Estimates for ideal, clean interfaces

When tetragonal CuGaTe2(110) grown on rhombohedral RbLuS2(10-14) is calculated with surrogate r²SCAN+rVV10, the work of separation per unit area is 0.5 J m-2.

We ran surrogate r²SCAN+rVV10 on F-43m ScAuSn(110) on Fddd Ag2SO4(011) and found that its work of separation per unit area is 1.7 J m-2.

When NaCl-type HoAs(100) grown on orthorhombic BaNb2O6(021) is calculated with surrogate r²SCAN+rVV10 (remark: this method failed a lab check: work of separation), the work of separation per unit area is 0.7 J m-2.

When R3m BaTiO3(11-20) on I4/mmm K2HgO2(001) is calculated with surrogate r²SCAN+rVV10, the work of separation per unit area is 0.4 J m-2.

When AlB2-type YSi2(11-20) grown on trigonal AgScSe2(0001) is calculated with surrogate r²SCAN+rVV10 (remark: this method failed a lab check: work of separation), the work of separation per unit area is 1.5 J m-2.

When NaCl-type ThGe(100) grown on D8m V5Si3(100) is calculated with surrogate r²SCAN+rVV10, the work of separation per unit area is 3 J m-2.

We ran surrogate r²SCAN+rVV10 on Pa-3 ZnSe2(110) on Fd-3m ZnRh2O4(110) and found that its work of separation per unit area is 2.2 J m-2.

When MoSi2-type TaNi2(112) grown on hexagonal LiO(10-12) is calculated with surrogate r²SCAN+rVV10 (remark: this method failed a lab check: work of separation), the work of separation per unit area is 5.6 J m-2.

When hexagonal Cr2AlC(10-10) grown on orthorhombic BaPdS2(110) is calculated with surrogate r²SCAN+rVV10 (remark: this method failed a lab check: work of separation), the work of separation per unit area is 1 J m-2.

When tetragonal SrMoO4(001) grown on hexagonal MoS2(0001) is calculated with surrogate r²SCAN+rVV10, the work of separation per unit area is 0.3 J m-2.

We ran surrogate r²SCAN+rVV10 on rhombohedral Bi3Se4(0001) grown on cubic KCl(100) (remark: this method failed a lab check: work of separation) and found that its work of separation per unit area is 0.2 J m-2.

When D022 NbGa3(112) grown on orthorhombic CaMnO3(010) is calculated with surrogate r²SCAN+rVV10 (remark: this method failed a lab check: work of separation), the work of separation per unit area is 2.5 J m-2.

We ran surrogate r²SCAN+rVV10 on A15 Cr3Si(100) grown on trigonal TiSe2(0001) and found that its work of separation per unit area is 1.8 J m-2.

When cubic RbCl(100) grown on tetragonal BaS3(100) is calculated with surrogate r²SCAN+rVV10, the work of separation per unit area is 0.3 J m-2.

When hexagonal NbB2(10-11) grown on rhombohedral Bi2Te3(0001) is calculated with surrogate r²SCAN+rVV10 (remark: this method failed a lab check: work of separation), the work of separation per unit area is 0.7 J m-2.

We ran surrogate r²SCAN+rVV10 on tetragonal Hf2Ge(112) grown on monoclinic TaTe2(20-1) and found that its work of separation per unit area is 1.7 J m-2.